{"compound": "Y3ZnAl3SnGe", "space_group": "P-6", "method": "ML-r2SCAN", "imaginary part of the interband dielectric function at 2 eV": 25.8}
{"compound": "YAg2Sn2", "space_group": "Cmcm", "method": "ML-r2SCAN", "imaginary part of the interband dielectric function at 2 eV": 19.4}
{"compound": "orthorhombic CaCu₂CrGe", "space_group": "Imm2", "method": "ML-r2SCAN", "imaginary part of the interband dielectric function at 2 eV": 18.2}
{"compound": "hexagonal CaInGa₄", "space_group": "P6/mmm", "method": "ML-r2SCAN", "imaginary part of the interband dielectric function at 2 eV": 25.5}
{"compound": "rhombohedral Ba₂Pd₂Zn", "space_group": "R3̄m", "method": "ML-r2SCAN", "imaginary part of the interband dielectric function at 2 eV": 8.4}
{"compound": "rhombohedral Ta₉Mn₂₅GaMo₃Br₄", "space_group": "R3̄m", "method": "ML-r2SCAN", "imaginary part of the interband dielectric function at 2 eV": 25.3}
{"compound": "orthorhombic AlAu₁₁", "space_group": "Cmmm", "method": "ML-r2SCAN", "imaginary part of the interband dielectric function at 2 eV": 4.62}
{"compound": "orthorhombic Pd₃Te₃Al", "space_group": "Cmmm", "method": "ML-r2SCAN", "imaginary part of the interband dielectric function at 2 eV": 12.1}
{"compound": "orthorhombic Sr₂Sc₄Ti₉Pd₆", "space_group": "Immm", "method": "ML-r2SCAN", "imaginary part of the interband dielectric function at 2 eV": 18.7}
{"compound": "rhombohedral YAu₈Si₃", "space_group": "R3m", "method": "ML-r2SCAN", "imaginary part of the interband dielectric function at 2 eV": 21.4}
{"compound": "hexagonal YTh₃NiBi₂", "space_group": "P6₃/mcm", "method": "ML-r2SCAN+rVV10", "imaginary part of the interband dielectric function at 2 eV": 17.4}
{"compound": "tetragonal SrZnP₂", "space_group": "I4/mmm", "method": "ML-r2SCAN", "imaginary part of the interband dielectric function at 2 eV": 1.44}
{"compound": "orthorhombic Hf₂PdGa", "space_group": "Amm2", "method": "ML-r2SCAN", "imaginary part of the interband dielectric function at 2 eV": 17.1}
{"compound": "tetragonal Sr₂ScPd₃", "space_group": "P4/mmm", "method": "ML-r2SCAN", "imaginary part of the interband dielectric function at 2 eV": 8.9}
{"compound": "monoclinic Cu₂BiS₃", "space_group": "Cc", "method": "ML-r2SCAN", "imaginary part of the interband dielectric function at 2 eV": 3.35}
{"compound": "ScPdGa2", "space_group": "Cmcm", "method": "ML-r2SCAN", "imaginary part of the interband dielectric function at 2 eV": 18.5}
{"compound": "monoclinic In₂S", "space_group": "P2/m", "method": "ML-r2SCAN", "imaginary part of the interband dielectric function at 2 eV": 19.0}
{"compound": "hexagonal Hf₂PdSb₂", "space_group": "P6₃/mmc", "method": "ML-r2SCAN", "imaginary part of the interband dielectric function at 2 eV": 18.5}
{"compound": "tetragonal Ca₂SeNi₃P₄", "space_group": "P4̄m2", "method": "ML-r2SCAN", "imaginary part of the interband dielectric function at 2 eV": 11.3}
{"compound": "tetragonal Au₅CdP", "space_group": "P4/mmm", "method": "ML-r2SCAN", "imaginary part of the interband dielectric function at 2 eV": 12.2}
{"compound": "monoclinic Sc₂Pt₂Ga₃", "space_group": "C2/m", "method": "ML-r2SCAN", "imaginary part of the interband dielectric function at 2 eV": 16.8}
{"compound": "Sr3Co2RuAl3", "space_group": "P-62m", "method": "ML-r2SCAN", "imaginary part of the interband dielectric function at 2 eV": 16.0}
{"compound": "trigonal Y₃Ru₂Au", "space_group": "P3̄m1", "method": "ML-r2SCAN", "imaginary part of the interband dielectric function at 2 eV": 13.4}
{"compound": "monoclinic CuMg₃Ni", "space_group": "P2₁/m", "method": "ML-r2SCAN", "imaginary part of the interband dielectric function at 2 eV": 18.7}
{"compound": "monoclinic Ra₅Hg₃Sb", "space_group": "P2₁/c", "method": "ML-r2SCAN+rVV10", "imaginary part of the interband dielectric function at 2 eV": 10.9}
{"compound": "La6Si23", "space_group": "Fm-3m", "method": "ML-r2SCAN", "imaginary part of the interband dielectric function at 2 eV": 21.5}
{"compound": "tetragonal Sr₂RhPd₃Zn₄", "space_group": "P4̄m2", "method": "ML-r2SCAN", "imaginary part of the interband dielectric function at 2 eV": 15.1}
{"compound": "tetragonal Cu₅Zn₂Si", "space_group": "I4/mmm", "method": "ML-r2SCAN", "imaginary part of the interband dielectric function at 2 eV": 11.6}
{"compound": "monoclinic PdAu₃Zn₂", "space_group": "C2/m", "method": "ML-r2SCAN", "imaginary part of the interband dielectric function at 2 eV": 9.0}
{"compound": "cubic Ca₂AsHfS₆", "space_group": "Fm3̄m", "method": "ML-r2SCAN+rVV10", "imaginary part of the interband dielectric function at 2 eV": 2.75}
{"compound": "hexagonal EuCdPb", "space_group": "P6₃mc", "method": "ML-r2SCAN", "imaginary part of the interband dielectric function at 2 eV": 34.5}
{"compound": "tetragonal V₃Ga₃Mo₂C₂", "space_group": "P4/mmm", "method": "ML-r2SCAN", "imaginary part of the interband dielectric function at 2 eV": 22.0}